# Surrogate-model predictions for real and hypothetical materials (not first-principles results)

| formula | space group | system | method | remark | result |
|---|---|---|---|---|---|
| Zn₄In₂CuAg₄ | R3 | - | ML-r2SCAN | - | plasma frequency 6.54 eV |
| MgHg2CdTe4 | I-42m | Mo on Mg's site, in the growth that favours it most | ML-r2SCAN+rVV10 with HSE06 band edges | further charges may be stable | formation energy with Fermi level in mid gap 1.60 eV |
| AlNbMoO₇ | Pnma | (011) surface | ML-r2SCAN | - | surface energy 0.60 J/m2 |
| Zn₂SnSiAs₄ | I4̄ | substitutional sulfur impurity at the arsenic site | ML-DD-RSH-CAM | further charges may be stable | transition level above valence band (0/-1) 1.35 eV |
| a-Se₄₅Te₄₅Al₁₀ | - | - | ML-r2SCAN | a learned potential made the glass | static dielectric constant 22.6 |
| BaPbTi₂O₆ | I4mm | substitutional nitrogen impurity at the oxygen site | an ML model of the study of a defect (r2SCAN, against HSE06's band edges) | further charges may be stable | defect's formation energy in mid-gap, under the growth that favours it 2.78 eV |
| AgCrTiS₄ | I2₁2₁2₁ | Ag/Cr site exchange, charge: 0 | ML-r2SCAN | - | energy to exchange two nearby atoms 1.19 eV |
| NaMnHfS₄ | Ima2 | (101) surface | ML-r2SCAN | - | adsorption energy of F by r2SCAN -0.65 eV |
| Y3Au3Bi4 | I-43d | at 300 K | ML-r2SCAN | - | isotopically pure lattice thermal conductivity 1.18 W/(m K) |
| Ba₅Na₁₅Se₄O₆ | P1̄ | - | ML-r2SCAN | - | bulk modulus 21.3 GPa |
| Cs₅GeAs₃ | P4̄m2 | (101) surface | an ML model of the study of adsorption in HSE06+D4 (starting from r2SCAN+rVV10's structures) | - | adsorption energy of CO by HSE06+D4 -0.63 eV |
| ZrMoO₄ | Pmma | - | ML-r2SCAN+U | - | bulk modulus 230 GPa |